ML estimates for materials that may not exist (not calculations):

Hf2PtGe2 (I4/mcm), Ge and Hf on each other's sites, charge: 0; ML-r²SCAN; formation energy of a close antisite pair: 3.3 eV
orthorhombic VSb₂O₅ (Pnma, orthorhombic); ML-r2SCAN+U; compression modulus: 28 GPa
RbNa2Ac3V6O21 (P2/c); ML-r2SCAN+U and HSE06; static dielectric constant ε0: 11
2L-Sb₂CCl₂; ML-r2SCAN+rVV10 (remark: this method failed a lab check); work of separation W_sep: 0.26 J/m^2
tetragonal AgMg₂GaTe₄ (P4/m, tetragonal), scandium-on-gallium substitution, in the growth that favours it most; ML-r2SCAN+rVV10 with HSE06 band edges (remark: further charges may be stable); midgap formation energy: 0.8 eV
glassy BGaAlOxNy (B:Ga:Al = 61:22:17, O:N = 52:48); ML-r2SCAN with HSE06's shift (remark: a learned potential made the glass; this method failed a lab check); estimated Tauc band gap: 4.5 eV
InAs0.5P0.5/GaP0.125Sb0.875 on AlP(110); ML-HSE06 + spin-orbit coupling (remark: this method failed a lab check); conduction-band edge of GaP₀.₁₂₅Sb₀.₈₇₅ above that of InAs₀.₅P₀.₅: 0.3 eV
Al3Ge2 (P63/mmc); ML-r²SCAN; shear modulus: 30 GPa
monoclinic Ca₃NbO₅ (P2₁, monoclinic); ML-r2SCANh; E_form: -3.1 eV atom⁻¹
a-Sc₂O₃/GaN gate stack; ML-r2SCAN with hybrid band edges (remark: a learned potential made the glass; this method failed a lab check); electron barrier height: 1.7 eV
Mg5Rh6Sb (Immm), (001) surface; ML-BEEF-vdW, on RPBE's structures; O adsorption energy (BEEF-vdW): -0.1 eV
ML GaS on a MoSi₂ (110) electrode; ML-r2SCAN+rVV10; work per unit area to rigidly separate the interface: 0.6 J/m^2
weberite Na₂NiInF₇; ML-r2SCAN+U; hole effective mass: 9 m0
NaW2O5(AsO4) (P212121), Mg on Na's site, in the growth that favours it most; ML-r2SCAN with HSE06 band edges (remark: further charges may be stable); midgap formation energy: 0.0 eV
glassy Al₁₅Se₄₅Te₄₀; ML-r²SCAN (remark: a learned potential made the glass); static dielectric constant ε0: 21
tetragonal AlGaAs₂ (100) [zincblende (110)]/cubic GaP (100) heterojunction, fit 2; ML-r2SCAN+rVV10 with HSE06 band edges; valence-band edge of AlGaAs₂ above that of GaP: 0.2 eV
rhombohedral SrCa₈As₆ (R-3, rhombohedral); ML-r2SCAN+rVV10; E_form: -1.4 eV atom⁻¹
glassy SiLaOxNy (Si:La = 79:21, O:N = 76:24); ML-HSE (remark: a learned potential made the glass); estimated band gap Eg including band-tail states: 4.6 eV
K₀.₅Na₀.₅Ta₀.₂₅Nb₀.₇₅O₃–K₀.₅Ag₀.₅Ta₀.₇₅Sb₀.₂₅O₃ heterointerface, pseudomorphic on SrTiO₃(001); an ML model of a dielectric-dependent hybrid + spin-orbit coupling (remark: this method failed a lab check); conduction-band edge of K₀.₅Ag₀.₅Ta₀.₇₅Sb₀.₂₅O₃ above that of K₀.₅Na₀.₅Ta₀.₂₅Nb₀.₇₅O₃: 0.7 eV
cubic Mg₄Ta₆N₁₂S (P2₁3, cubic); ML-r2SCAN, quasi-harmonic to first order; average linear CTE at 300 K (r2SCAN): 5 ppm/K
monoclinic lanthanum tantalate(012) (P2₁/c, monoclinic), from the bulk band edges; ML-HSE; valence band maximum below the vacuum level: 7.7 eV
DyBi2O4I (P4/mmm), Cl on O's site, in the growth that favours it most; ML-r2SCAN with HSE06 band edges (remark: further charges may be stable); midgap formation energy: 1.7 eV
orthorhombic Hf₈N₉ (Immm, orthorhombic); ML-r2SCAN, quasi-harmonic to first order; average linear CTE at 300 K (r2SCAN): 6 ppm/K
orthorhombic MgAu₄In (Cmmm, orthorhombic); ML-r²SCAN; intraband plasma frequency: 7.8 eV